Estimates, from a fitted model

For each compound: ML-estimated linear expansion coefficient [10⁻⁶/K]; ML-estimated Young's modulus [GPa]; ML-estimated atomic volume [Å³/atom]
Cd5Al = 26.5 50 21.0
Cr0.95Ti0.05 (No. 229) = 7.5 290 12.11
GdCd12 (No. 225) = 23.6 69 22.0
Si3Sb5 = 12.9 51 26.8
MgTi2S5 = 15.2 80 19.24
Mg3Ta2O8 = 8.7 200 11.20
Pt5.8Pd0.2 = 8.9 170 15.07
Hf0.1Mo0.9C0.94 = 5.7 480 10.76
BaTi0.9V0.1O3 = 9.6 180 12.95
InBiPt = 12.5 80 23.2
Cs3PdF5 = 26.0 26 22.8
Al2.01SiO4.43F1.2H0.8 = 7.4 230 9.38
HoAsS4 = 11.3 50 23.2
Nb2Pt3S8 = 13.6 53 19.78
Cu3Pb2 = 21.3 70 18.06
ordered Hf0.25Zr0.75Ge (No. 221) = 9.6 190 18.56